Machine-learning estimates, not calculations

- V (110)–fluorite-structured BaF₂ (111) interface: ML-r2SCAN+rVV10 (remark: this method failed a lab check: a work of adhesion's change between two substrates) ideal work of separation 0.84 J/m^2
- cubic MgAl₂O₄ (110) covered by tetragonal Dy₂O₂Te (103): ML-r2SCAN+rVV10 ideal work of separation 1.42 J/m^2
- tetragonal GeO₂ (110) covered by hexagonal TiB₂ (101̄2): ML-r2SCAN+rVV10 (remark: this method failed a lab check: work of separation) ideal work of separation 3.82 J/m^2
- C2/m NbAs2(001) on P42/m PdS(110): ML-r2SCAN+rVV10 (remark: this method failed a lab check: work of separation) ideal work of separation 2.56 J/m^2
- B3 BeTe (100) covered by hexagonal Ta₄AlC₃ (0001): ML-r2SCAN+rVV10 (remark: this method failed a lab check: work of separation) ideal work of separation 2.12 J/m^2
- orthorhombic VB (010) covered by cubic Ba₃SnO (100): ML-r2SCAN+rVV10 ideal work of separation 1.87 J/m^2
- grossite CaAl₄O₇ (100) covered by rhombohedral Ti₅Al₂C₃ (0001): ML-r2SCAN+rVV10 (remark: this method failed a lab check: work of separation) ideal work of separation 2.27 J/m^2
- pyrite-type PdAs₂ (110) covered by L12 NbRh₃ (100): ML-r2SCAN+rVV10 ideal work of separation 3.24 J/m^2
- Rh(111) on GaN(11−20) (wurtzite structure): ML-r2SCAN+rVV10 (remark: this method failed its lab check) ideal work of separation 2.43 J/m^2
- Ce (001)–V-ended A15-structured V₃Si (001) interface: ML-r2SCAN+rVV10 (remark: this method has passed no lab check, and failed one on pairs that react) ideal work of separation 3.09 J/m^2
- wurtzite-derived Zn₂PN₃ (100) covered by orthorhombic SrCaSi (001): ML-r2SCAN+rVV10 ideal work of separation 1.41 J/m^2
- face-centered cubic Pd (110) covered by cubic V₃Si (100): ML-r2SCAN+rVV10 ideal work of separation 4.92 J/m^2
- body-centered cubic Na (110) covered by cubic CoSi (100): ML-r2SCAN+rVV10 ideal work of separation 1.45 J/m^2
- Ir (001)–fluorite-structured BaF₂ (110) interface: ML-r2SCAN+rVV10 (remark: this method failed a lab check: a work of adhesion's change between two substrates) ideal work of separation 0.56 J/m^2
- P-6m2 WC(10-10) on Pnma GdAlO3(001): ML-r2SCAN+rVV10 (remark: this method failed a lab check: work of separation) ideal work of separation 1.64 J/m^2
- tetragonal Pd₄S (110) covered by B2 NdHg (110): ML-r2SCAN+rVV10 ideal work of separation 3.45 J/m^2